Approximate values from a learned model for materials that may not exist.

MnLiNaRbH6 (#11) was studied in ML-r2SCAN meta-GGA, where its shear modulus equals 13 GPa. V6Zn2Ni2AgPb2O20 (I-42m) was studied in ML-r²SCAN+U, where its shear modulus equals 46 GPa. Ti9C6Bi2 (#160) was studied in ML-r2SCAN meta-GGA, where its shear modulus equals 85 GPa. Within ML-r2SCAN meta-GGA, RhSnSc4O12 (#2) is found to have a shear modulus of 78 GPa.